Surrogate-model predictions

Crystal, Functional, Work of separation per unit area [J/m²]
PbFCl-type LaSF(001) on a rhombohedral RbTmS2(0001) substrate, surrogate r2SCAN+rVV10, 0.2
pyroxene-type BiGaO3(001) on a rhombohedral CaMgC2O6(10-14) substrate, surrogate r2SCAN+rVV10, 0.6
P6/mmm SrAg5(0001) on P63/mmc CrSb(0001), surrogate r2SCAN+rVV10, 1.8
R-3m CuRhO2(01-12) on I4/mcm RbN3(001), surrogate r2SCAN+rVV10, 0.9